Machine-learning estimates, not calculations

Within ML-r2SCAN+rVV10, Ru₂Si(001) (Pnma)/LaS(100) (Fm-3m) is found to have a work of separation W_sep of 2.41 J/m^2. I4/mmm TiAl3(112) on Pnma NdRhO3(100) was studied in ML-r2SCAN+rVV10 (remark: this method failed a lab check: work of separation), where its work of separation W_sep equals 3.86 J/m^2. ScPd₃(100) (Pm-3m)/PdAs₂(110) (Pa-3) was studied in ML-r2SCAN+rVV10, where its work of separation W_sep equals 2.54 J/m^2. GaN(110) (F-43m)/Ga₂Te₅(101) (I4/m) was studied in ML-r2SCAN+rVV10, where its work of separation W_sep equals 0.68 J/m^2. Within ML-r2SCAN+rVV10, YB₄(001) (P4/mbm)/MoO₂(001) (P4₂/mnm) is found to have a work of separation W_sep of 3.48 J/m^2. Within ML-r2SCAN+rVV10, V₈N(100) (P4₂/mnm)/HoTe(100) (Fm-3m) is found to have a work of separation W_sep of 2.48 J/m^2. P6/mmm LaZn5(11-21) on P42/mnm MgF2(110) was studied in ML-r2SCAN+rVV10 (remark: this method failed a lab check: work of separation), where its work of separation W_sep equals 0.66 J/m^2. Within ML-r2SCAN+rVV10, P-62m Pt2Ge(11-21) on P3121 GeO2(10-10) (remark: this method failed a lab check: work of separation) is found to have a work of separation W_sep of 2.16 J/m^2.